Machine-learning estimates, not calculations

Pnma SrHfO3(010) on I4/mmm Ba3In2O6(001) was studied in estimated r2SCAN+rVV10, where its work of separation equals 2.75 J/m².
Ta<sub>2</sub>Se<sub>3</sub>(10-1) on NbAs(001) was studied in estimated r2SCAN+rVV10, where its work of separation equals 2.48 J/m².